Calculated results with some random noise added

4H-SiC in P63mc, interstitial C next to interstitial H by approximate HSE -> Eb (Fermi level at the conduction band minimum, positive = bound) 1.09 eV
α-Al2O3 in R-3c, Cl on O's site next to a vacancy of O by approximate HSE -> Eb ((Cl_O-Vac_O)^+ formed from Cl_O^+ + Vac_O^0, positive = bound) 0.54 eV
monoclinic hafnia in P21/c, yttrium-zirconium pair (Y_Hf–Zr_Hf) by approximate HSE -> Eb (neutral pair from neutral constituents, positive = bound) -0.27 eV
wurtzite GaN in P63mc, F on N's site next to a vacancy of Ga by approximate HSE -> Eb ((F_N-Vac_Ga)^+ formed from F_N^2+ + Vac_Ga^-, positive = bound) 3.07 eV
monoclinic zirconium dioxide in P21/c, aluminum-fluorine pair (Al_Zr–F_i) by approximate HSE (remark: Al_Zr–F_i(0) can rearrange into a lower defect; Al_Zr–F_i can rearrange into a lower defect; the host may rearrange around F_i(0); F_i can rearrange into a lower defect) -> Eb (neutral pair from neutral constituents, positive = bound) 2.11 eV
diamond cubic Si in Fd-3m, Ga on Si's site next to interstitial Cu by approximate HSE -> Eb (Fermi level at the conduction band minimum, positive = bound) 0.13 eV
gallium(III) arsenide (GaAs), gallium-lithium pair (Ga_As–Li_i) by approximate HSE -> Eb ((Ga_As-Li_i)^0 formed from Ga_As^- + Li_i^+, positive = bound) 0.63 eV
monoclinic HZO (HfZrO4) in Pc, lanthanum-strontium pair (La_Hf–Sr_Hf), ordered alloy by approximate HSE -> Eb ((La_Hf-Sr_Hf)^0 formed from La_Hf^0 + Sr_Hf^0, positive = bound) -0.06 eV